PuZn2N [Cmmm], paired Zn-on-Pu and Pu-on-Zn antisites, charge: 0 | ML-r2SCAN | formation energy of a close antisite pair: 3.4 eV
Sr2Ru2O7 [Fd-3m], paired Sr-on-Ru and Ru-on-Sr antisites, charge: 0 | ML-r2SCAN | formation energy of a close antisite pair: 2.9 eV
Zn2CdS3 [Cc], Cd and Zn on each other's sites, charge: 0 | ML-r2SCAN+rVV10 | formation energy of a close antisite pair: 0.0 eV
ditantalum silicide [I4/mcm], paired Si-on-Ta and Ta-on-Si antisites, charge: 0 | ML-r2SCAN | formation energy of a close antisite pair: 4.9 eV
TaTi2 [I4/mmm], paired Ti-on-Ta and Ta-on-Ti antisites, charge: 0 | ML-r2SCAN | formation energy of a close antisite pair: 0.0 eV
ScIn7Ni8O5 [C2/m], paired Ni-on-In and In-on-Ni antisites, charge: 0 | ML-r2SCAN | formation energy of a close antisite pair: 2.0 eV
MgPbPdO3 [C2/m], paired Pb-on-Mg and Mg-on-Pb antisites, charge: 0 | ML-r2SCAN | formation energy of a close antisite pair: 1.7 eV
Fe8Sn [R-3], paired Fe-on-Sn and Sn-on-Fe antisites, charge: 0 | ML-r2SCAN | formation energy of a close antisite pair: 0.1 eV
W3Cu5 [Ibam], paired Cu-on-W and W-on-Cu antisites, charge: 0 | ML-r2SCAN | formation energy of a close antisite pair: 0.9 eV
thiospinel MgZr2S4, paired S-on-Mg and Mg-on-S antisites, charge: 0 | ML-r2SCAN | formation energy of a close antisite pair: 4.2 eV
Ta3CoN [Pm-3m], paired Co-on-Ta and Ta-on-Co antisites, charge: 0 | ML-r2SCAN | formation energy of a close antisite pair: 1.7 eV
Fe2Te [P63/mcm], Fe and Te on each other's sites, charge: 0 | ML-r2SCAN | formation energy of a close antisite pair: 3.2 eV
LaIr2Si2B [P4/mmm], paired Si-on-B and B-on-Si antisites, charge: 0 | ML-r2SCAN | formation energy of a close antisite pair: 1.9 eV
ZrNiGe [P6_3mc], paired Ni-on-Ge and Ge-on-Ni antisites, charge: 0 | ML-r2SCAN | formation energy of a close antisite pair: 2.4 eV
Pt5Se4 [P2_1/c], paired Pt-on-Se and Se-on-Pt antisites, charge: 0 | ML-r2SCAN | formation energy of a close antisite pair: 2.2 eV
CaY3Mn4Si4 [P4mm], Mn and Si on each other's sites, charge: 0 | ML-r2SCAN | formation energy of a close antisite pair: 2.3 eV
UCrGe4 [Cmcm], paired Ge-on-Cr and Cr-on-Ge antisites, charge: 0 | ML-r2SCAN | formation energy of a close antisite pair: 1.8 eV
Mg3HgTe4 [P-43m], paired Mg-on-Hg and Hg-on-Mg antisites, charge: 0 | ML-r2SCAN+rVV10 | formation energy of a close antisite pair: 0.0 eV
InSbP2 [I-42d], Sb and In on each other's sites, charge: 0 | ML-r2SCAN | formation energy of a close antisite pair: 1.0 eV
Ba2RuO6 [Amm2], Ba and O on each other's sites, charge: 0 | ML-r2SCAN | formation energy of a close antisite pair: 4.4 eV
Ti2TaSn [Cmcm], paired Sn-on-Ti and Ti-on-Sn antisites, charge: 0 | ML-r2SCAN | formation energy of a close antisite pair: 1.8 eV
TaRuIrGa [Pm-3n], paired Ga-on-Ru and Ru-on-Ga antisites, charge: 0 | ML-r2SCAN | formation energy of a close antisite pair: 1.1 eV
Lu6Ge4O17 [P2/c], paired Ge-on-Lu and Lu-on-Ge antisites, charge: 0 | ML-r2SCAN | formation energy of a close antisite pair: 2.9 eV
CaMgNiF6 [P-31c], paired Mg-on-Ni and Ni-on-Mg antisites, charge: 0 | ML-r2SCAN+U | formation energy of a close antisite pair: 0.0 eV